Estimates, from a fitted model

For each compound: ML-estimated volume modulus [GPa]; ML-estimated rigidity modulus [GPa]
EuGe2 54 28.4
Ca1.7Ba0.3AsClO4 65 31.8
PtCrCoAl 202 76
Er2.7Y0.3NiSi2 (Pnma) 90 53
LiCu$_{2}$P$_{3}$O$_{10}$ 64 37.7
ErPrRh2B2 135 42.8
W$_{6}$Cl$_{2}$S$_{11}$ 48.8 31.4
Ho$_{0.5}$Y$_{0.5}$H$_{2}$ 83 56
BHSe$_{2}$ 23.1 14.2
Eu$_{2}$HgSb$_{2}$ 40.8 23.4
DyCo4As12 (Im-3) 123 82
PSe2 15.7 9.3
V$_{1.9}$Mn$_{0.1}$Al$_{20.2}$ 89 46.3
VP$_{12}$Rh$_{4}$ 170 98
Cs4PbS4 15.0 6.6
CaCo2O3 116 56
tetragonal Sm$_{8}$Ba$_{13}$Cd$_{4}$Pt$_{4}$O$_{37}$ (I4/m) 123 53
KCaF$_{3}$ 50 28.1
CuPd3 177 49.0
Hf0.99Zr0.01N (Fm-3m) 261 168
CeRuAsPb 85 34.5
Al$_{0.8}$Co$_{6.32}$W$_{0.8272}$Mn$_{0.0528}$ 205 99
Be$_{2}$Nb$_{2}$O$_{7}$ 121 66
tetragonal Fe$_{3}$P$_{0.7}$S$_{0.3}$ (I$\bar{4}$) 157 62
Nb$_{3}$C 218 92
Ru$_{0.85}$Fe$_{0.15}$Se$_{1.95}$ 146 89
KOs$_{2}$Te$_{6}$ 43.0 21.4
YbF$_{2}$ 84 38.1
YbMn2Bi2 (P-3m1) 39.0 21.8
SrCaTa2O7 126 79
Ga(NbO$_{3}$)$_{3}$ 173 71
Mn$_{8}$Ge$_{3}$ 69 58